Rough figures, taken from calculations and perturbed at random

- baddeleyite-type HfO2, N_O-Li_i pair: approximate HSE06 (remark: some electrons of N_O–Li_i(-2) may be the host's own; some electrons of Li_i(-1) may be the host's own) complex binding energy for total charge -2 0 eV
- In2O3, Al atom at an interstitial site in the +3 charge state, bixbyite: approximate r2SCAN activation energy for migration (in all three dimensions) 1.3 eV
- α-Al2O3, Ca_Al-Mg_Al pair: approximate HSE06 (remark: the host may rearrange around Ca_Al–Mg_Al(+2)) binding energy when E_F lies at the valence band's top 0.67 eV
- anatase TiO2, 1NN complex of substitutional N on the O site with the F_O substitutional defect: approximate HSE06 (remark: F_O–N_O(+8) may not be converged; F_O–N_O(+6) has rearranged away from the named sites; F_O–N_O(+6) may not be converged) position of the +8/+6 level above the VBM 0.34 eV
- ZnSe [F-43m], Ag on interstitial sites in charge state +1, zinc-blende: approximate r2SCAN migration barrier (in all three dimensions) 0.26 eV
- wurtzite GaN, C on the Ga sublattice immediately neighbouring Li at a site normally held by Ga: approximate HSE06 charge-conserving binding energy for C_Ga(+1) + Li_Ga(0) → C_Ga–Li_Ga(+1) 1.34 eV
- rutile GeO2, Al on Ge's site next to N on O's site: approximate HSE06 binding energy (positive if they attract) (between neutral defects) -0.11 eV
- C, Ti_int [0], diamond-cubic: approximate r2SCAN migration energy (in all three dimensions) 1.8 eV